# Surrogate-model predictions for materials that may not exist (not simulated directly)

According to ML-r2SCAN, Mg on CdTe(001) has an interface energy per unit area of -0.41 J m-2.
At the ML-r2SCAN level, Ru₂B₃ in contact with GaAs(100) shows an interface energy per unit area of 1.44 J m-2.
At the ML-r2SCAN level, Ni in contact with 6H-SiC(0001) shows an interface energy per unit area of 1.02 J m-2.
At the ML-r2SCAN level, ScPd in contact with Si(110) shows an interface energy per unit area of 0.25 J m-2.
According to ML-r2SCAN, ErSb in contact with GaAs(110) has an interface energy per unit area of 0.32 J m-2.
According to ML-r2SCAN, Nb₃Ir in contact with N-terminated diamond(110) has an interface energy per unit area of 5.00 J m-2.
At the ML-r2SCAN level, Pt₂Ge in contact with AlP(001) shows an interface energy per unit area of 0.19 J m-2.
According to ML-r2SCAN, ZrOs in contact with 4H-SiC(000-1) has an interface energy per unit area of 2.07 J m-2.
At the ML-r2SCAN level, HfSi₂ in contact with InAs(110) shows an interface energy per unit area of 0.47 J m-2.
At the ML-r2SCAN level, Pd₂As in contact with Ge(111) shows an interface energy per unit area of 0.10 J m-2.
According to ML-r2SCAN, RhBi on ZnSe(001) has an interface energy per unit area of 0.72 J m-2.
According to ML-r2SCAN, LaZn₄ in contact with Ge(110) has an interface energy per unit area of 0.17 J m-2.